Surrogate-model predictions (not simulated directly)

[ML-r2SCAN with spin–orbit coupling] Al2NaCsBr8 (R-3): conduction-band spin splitting Δc = 0 meV